# Properties predicted by machine learning for known or invented materials

Fr3KI4 [Cc] was studied in ML-r2SCAN shifted to the HSE06 gap+SOC, where its α_direct at λ = 589 nm equals 0.0 per μm.